Q: What does ML-r²SCAN give for In2Nb2ScC2 (P63/mmc)?
A: The bulk modulus K is 131 GPa.

Q: What does ML-r²SCAN+rVV10 give for In(101)/Y2O3(110) (remark: this method failed a lab check)?
A: The ideal work of separation is 0.88 J/m^2.

Q: What does ML-r²SCAN+rVV10 give for Be2Rb2K8As4S (Immm)?
A: The hole mass is 3.4 m_0.

Task: estimate the ML-r²SCAN+rVV10 result for a bilayer of SrPbF4 (remark: this method failed a lab check).
Answer: W_sep 0.358 J/m^2

Q: What does ML-r²SCAN+rVV10 with HSE06 band edges give for Pm-3m LiTl(100) on I-42d MgGeAs2(001) (remark: this method failed a lab check)?
A: The electron injection barrier is 0.76 eV.

Task: estimate the ML-r²SCAN with HSE06 band edges result for ZrIr2 on β-Ga2O3(100) (remark: this method failed a lab check).
Answer: electron injection barrier 0.28 eV

Task: estimate the ML-r²SCAN+U result for Mn3NiCu2O8 (R-3m).
Answer: Drude plasma energy ħΩ_p 1.22 eV

Q: What does ML-r²SCAN give for Hf3Ag on an a-Al2O3 substrate (remark: a learned potential made the glass)?
A: The W_sep (unrelaxed) is 2.75 J/m^2.